Estimated by a model fitted to DFT

Crystal; Space group; Case; Method; Result
low quartz (SiO2); -; Na_i-O_i complex; surrogate HSE06; neutral binding energy 4.86 eV
beta-Ga2O3; C2/m; nearest-neighbor pair of a Na_Ga substitution and a germanium atom occupying a gallium site; estimated HSE06; binding energy (positive if they attract) (Ge_Ga(+1) + Na_Ga(-1) → Ge_Ga–Na_Ga(0)) 0.64 eV
4H-SiC; P63mc; Sb on the Si sublattice as a nearest neighbour of Be at a site normally held by Si; ML-predicted HSE06; energy gain upon Be_Si(-1) + Sb_Si(+1) → Be_Si–Sb_Si(0) 0.61 eV
monoclinic HfO2; -; Cu at an interstitial site directly beside H at an interstitial site; ML-estimated HSE06; defect-pair binding energy for Cu_i(+1) + H_i(+1) → Cu_i–H_i(+2) 0.02 eV
wurtzite GaN; P63mc; Si_Ga substitution paired with a Be interstitial; ML-estimated HSE06; binding energy (positive if they attract) (Si_Ga(+1) + Be_i(+2) + 2 e⁻ → Si_Ga–Be_i(+1)) -0.2 eV
monoclinic ZrO₂; -; vanadium interstitial paired with an Y-on-Zr substitution; ML-estimated HSE06; association energy for (Y_{Zr}–vanadiumᵢ)•• formed from Y_{Zr}′ + vanadiumᵢ••• (positive means attraction) 0.82 eV
wurtzite AlN; -; Ta_Al-Li_i complex; ML-HSE06; complex binding energy for total charge +2 -0.28 eV
α-Al2O3; -; complex of C at an O site and Li at an Al site; ML-HSE06; pair binding energy at total charge +4 5.61 eV